Q: What does ML-r²SCAN with HSE06 band edges give for Zr2Si on F-terminated diamond(001) (remark: this method failed a lab check)?
A: The n-SBH is 0.44 eV.

Q: What does ML-r²SCAN with HSE06 band edges give for Y3Au2 on Ge(001) (remark: this method failed a lab check)?
A: The n-SBH is 0.26 eV.

Q: What does ML-r²SCAN with HSE06 band edges give for ZrIr3 on Ge(111) (remark: this method failed a lab check)?
A: The n-SBH is 0.58 eV.

Q: What does ML-r²SCAN with HSE06 band edges give for MgIr2 deposited on ZnS(001) (remark: this method failed a lab check)?
A: The n-SBH is 1.13 eV.

Q: What does ML-r²SCAN with HSE06 band edges give for La5Si3 deposited on AlGaN2(000-1) (remark: this method failed a lab check)?
A: The n-SBH is 2.10 eV.

Task: estimate the ML-r²SCAN with HSE06 band edges result for LaPd5 deposited on AlGaAs2(001) (remark: this method failed a lab check).
Answer: n-SBH 0.99 eV

Task: estimate the ML-r²SCAN with HSE06 band edges result for NbGe2 on Ge(001) (remark: this method failed a lab check).
Answer: n-SBH 0.60 eV

Q: What does ML-r²SCAN with HSE06 band edges give for ZrOs2 deposited on InGaP2(001) (remark: this method failed a lab check)?
A: The n-SBH is 0.65 eV.

Q: What does ML-r²SCAN with HSE06 band edges give for ZrNi3 deposited on Ga2AsP(001) (remark: this method failed a lab check)?
A: The n-SBH is 0.95 eV.

Q: What does ML-r²SCAN with HSE06 band edges give for Ni3B deposited on Si(100) (remark: this method failed a lab check)?
A: The n-SBH is 0.55 eV.

Q: What does ML-r²SCAN with HSE06 band edges give for HfGa2 on 6H-SiC(0001) (remark: this method failed a lab check)?
A: The n-SBH is 0.84 eV.

Q: What does ML-r²SCAN with HSE06 band edges give for RhPb2 deposited on ZnO(0001) (remark: this method failed a lab check)?
A: The n-SBH is -0.53 eV.

Task: estimate the ML-r²SCAN with HSE06 band edges result for PtBi deposited on AlGaN2(10-10) (remark: this method failed a lab check).
Answer: n-SBH 2.34 eV

Q: What does ML-r²SCAN with HSE06 band edges give for RuGa deposited on AlN(0001) (remark: this method failed a lab check)?
A: The n-SBH is 2.44 eV.

Q: What does ML-r²SCAN with HSE06 band edges give for Ti2Pd3 on GaN(10-10) (remark: this method failed a lab check)?
A: The n-SBH is 0.60 eV.

Task: estimate the ML-r²SCAN with HSE06 band edges result for Cu2As deposited on H-terminated diamond(100) (remark: this method failed a lab check).
Answer: n-SBH 4.91 eV

Q: What does ML-r²SCAN with HSE06 band edges give for ScIr deposited on GaN(000-1) (remark: this method failed a lab check)?
A: The n-SBH is 0.90 eV.

Task: estimate the ML-r²SCAN with HSE06 band edges result for TiZn3 deposited on GaN(10-10) (remark: this method failed a lab check).
Answer: n-SBH 0.60 eV

Q: What does ML-r²SCAN with HSE06 band edges give for Sc3CoC4 deposited on CdSe(10-10) (remark: this method failed a lab check)?
A: The n-SBH is -0.26 eV.

Task: estimate the ML-r²SCAN with HSE06 band edges result for Pt2Ga3 on c-BN(110) (remark: this method failed a lab check).
Answer: n-SBH 2.46 eV

Q: What does ML-r²SCAN with HSE06 band edges give for PtSn3 deposited on diamond(100) (remark: this method failed a lab check)?
A: The n-SBH is 4.57 eV.

Q: What does ML-r²SCAN with HSE06 band edges give for HfNi2Si2 deposited on InAlP2(001) (remark: this method failed a lab check)?
A: The n-SBH is 1.15 eV.

Task: estimate the ML-r²SCAN with HSE06 band edges result for Zr2Cu deposited on AlGaSb2(001) (remark: this method failed a lab check).
Answer: n-SBH 0.37 eV

Q: What does ML-r²SCAN with HSE06 band edges give for NiP3 deposited on β-Ga2O3(-201) (remark: this method failed a lab check)?
A: The n-SBH is 0.55 eV.

Task: estimate the ML-r²SCAN with HSE06 band edges result for VZn3 deposited on AlGaN2(0001) (remark: this method failed a lab check).
Answer: n-SBH 1.52 eV

Task: estimate the ML-r²SCAN with HSE06 band edges result for La5Si3 deposited on AlN(0001) (remark: this method failed a lab check).
Answer: n-SBH 2.08 eV

Task: estimate the ML-r²SCAN with HSE06 band edges result for V3Sn deposited on ZnO(0001) (remark: this method failed a lab check).
Answer: n-SBH -0.72 eV

Q: What does ML-r²SCAN with HSE06 band edges give for LaIr2 on Si(001), with segregated Bi (remark: this method failed a lab check)?
A: The n-SBH is 0.46 eV.

Task: estimate the ML-r²SCAN with HSE06 band edges result for WIr3 on GaP(001) (remark: this method failed a lab check).
Answer: n-SBH 1.11 eV

Task: estimate the ML-r²SCAN with HSE06 band edges result for Zr3Ir deposited on InP(100) (remark: this method failed a lab check).
Answer: n-SBH 0.25 eV

Task: estimate the ML-r²SCAN with HSE06 band edges result for ScPd deposited on SiGe(110) (remark: this method failed a lab check).
Answer: n-SBH 0.52 eV

Task: estimate the ML-r²SCAN with HSE06 band edges result for W5Si3 on BAs(001) (remark: this method failed a lab check).
Answer: n-SBH 1.32 eV